Surrogate-model predictions

Migration of the vanadium interstitial in GaSb (net charge 0) was studied in ML-estimated HSE, where its migration barrier equals 0.85 eV.